Surrogate-model predictions for known or invented materials:

With ML-r2SCAN, we obtain for CrRh6Al (P4/mmm) an E$_{f}$ of -0.32 eV atom⁻¹.
With ML-r2SCAN, we obtain for Si(PO$_{4}$)F (C2/c) (remark: without LO-TO splitting) a highest optical phonon frequency at Γ of 1199 cm⁻¹.
With ML-HSE06 + spin-orbit coupling, we obtain for the Zn$_{0.875}$Mg$_{0.125}$Se$_{0.9375}$Te$_{0.0625}$–In$_{0.3125}$Al$_{0.25}$Ga$_{0.4375}$P heterointerface on GaAs(001) (remark: this method failed a lab check) a ΔE$_{c}$ (In$_{0.3125}$Al$_{0.25}$Ga$_{0.4375}$P relative to Zn$_{0.875}$Mg$_{0.125}$Se$_{0.9375}$Te$_{0.0625}$) of 0.14 eV.
With ML-r2SCAN, we obtain for Ti$_{2}$PtZn (C2/m) an E$_{f}$ of -0.61 eV atom⁻¹.
Calculations on the (10$\bar{1}$2) face of Ba$_{3}$Cr$_{2}$NbO$_{9}$ (P$\bar{3}$m1) with ML-r2SCAN yield an electron work function of 4.36 eV.
Calculations on Fm$\bar{3}$m ErAs (100)/Pm$\bar{3}$m RbCaF$_{3}$ (100) with ML-r2SCAN+rVV10 (remark: this method failed a lab check) yield an interfacial work of separation of 0.94 J/m2.
Calculations on Tm migration by the vacancy mechanism in TmIrSc (P-62m) (path: the easiest) with ML-r2SCAN on a learned potential's paths yield an E$_{m}$ of 1.27 eV.
Calculations on the (100) surface of Cd3TeS2 (Fdd2) (from the bulk band edges) with ML-r2SCAN+rVV10 yield an ionization potential of 5.91 eV.